Surrogate-model predictions

CuS$_2$(110) [Pa$\bar{3}$]/PbZrO$_3$(100) [Pbam] / ML-predicted r2SCAN+rVV10 (remark: this method failed a lab check: work of separation) / work of separation: 0.5 J/m²
Rh(001) on NaTaO3(120) (orthorhombic perovskite structure) / ML-predicted r2SCAN+rVV10 (remark: this method failed a lab check: a work of adhesion's change between two substrates) / work of separation: 1.3 J/m²
Nb$_3$Sn(110) [Pm$\bar{3}$n]/Au(111) [Fm$\bar{3}$m] / ML-predicted r2SCAN+rVV10 / work of separation: 4.2 J/m²
TiSi$_2$(111) [Fddd]/Re(0001) [P6$_3$/mmc] / ML-predicted r2SCAN+rVV10 / work of separation: 4.1 J/m²
P-6m2 WC(10-10) on Pbca ZnAs(001) / ML-predicted r2SCAN+rVV10 (remark: this method failed a lab check: work of separation) / work of separation: 1.6 J/m²
Ru$_4$Si$_3$(010) [Pnma]/Ba$_2$TiSi$_2$O$_8$(100) [P4bm] / ML-predicted r2SCAN+rVV10 (remark: this method failed a lab check: work of separation) / work of separation: 0.9 J/m²
I41md NbAs(001) on Pm-3m Na3OCl(100) / ML-predicted r2SCAN+rVV10 (remark: this method failed a lab check: work of separation) / work of separation: 1.9 J/m²
TiW(110) [Fd$\bar{3}$m] [bcc (110)]/MgPd(110) [Pm$\bar{3}$m] / ML-predicted r2SCAN+rVV10 / work of separation: 3.7 J/m²
PtSn$_2$(110) [Fm$\bar{3}$m]/ScPtSb(100) [F$\bar{4}$3m] / ML-predicted r2SCAN+rVV10 (remark: this method failed a lab check: work of separation) / work of separation: 1.5 J/m²
CoGa$_3$(001) [P4$_2$/mnm]/Cs(100) [Im$\bar{3}$m] / ML-predicted r2SCAN+rVV10 / work of separation: 1.3 J/m²
PtSi(100) [Pnma]/RbH(100) [Fm$\bar{3}$m] / ML-predicted r2SCAN+rVV10 (remark: this method failed a lab check: work of separation) / work of separation: 1 J/m²
R-3m LaCuO2(01-12) on P21/c HfO2(111) / ML-predicted r2SCAN+rVV10 / work of separation: 1.5 J/m²